compound  symmetry  case  theory  defect formation energy [eV]
Ho₅As₄Te  Immm  neutral As vacancy defect (VAs), As-rich  ML-DFT (r2SCAN)  4.26
La₃NdAg₄O₈  P2₁/c  neutral Ag vacancy defect (VAg), Ag-rich  ML-DFT (r2SCAN)  1.29
RbY3Sn10Bi2Se12  Pm  neutral Rb vacancy, Rb-rich  ML-r2SCAN+rVV10  2.34
TcAlGe  I4/mmm  neutral Ge vacancy defect (VGe), Ge-rich  ML-DFT (r2SCAN)  2.34
LiTlO₂  I4̄2d  neutral Li vacancy defect (VLi), Li-rich  ML-r2SCAN+rVV10  4.94
Ba2Se3  C2/m  neutral Se vacancy, Se-rich  ML-r2SCAN+rVV10  0.81
DyZr8ScN10  Imm2  neutral N vacancy, N-rich  ML-DFT (r2SCAN)  3.52
InGaO₃  C2/m  neutral O vacancy defect (VO), O-rich  ML-DFT (r2SCAN)  4.21